formula, symmetry, method, spacing between the uppermost valence band and the next one of like spin [eV]
Mn3SnH4F6, "P-1, No. 2", ML-r²SCAN+U, 0.139